Crystal; Symmetry; Theory; Static permittivity
Mg22Be2Si4Sb13As8; R-3m; ML-r2SCANh; 19.4
U3Ni3Mo2P6O32; Cmce; ML-r2SCAN+U and HSE06; 8.4
Nb2TlGa3O10 (niobium thallium gallium oxide); R-3m; ML-r2SCAN and HSE06; 28.3
CaHfN2 (calcium hafnium nitride); P4/nmm; ML-r2SCAN meta-GGA; 23.5
Na4Al3Ge3O12Cl; P-43n; ML-r2SCAN meta-GGA; 4.82
AlCrF5; Immm; ML-r2SCAN+U and HSE06; 5.45
Rb3(B12H12)Br; R-3m; ML-r2SCAN meta-GGA; 5.46
Mg2ScAl3Sb4O14; Cmcm; ML-r2SCAN meta-GGA; 11.1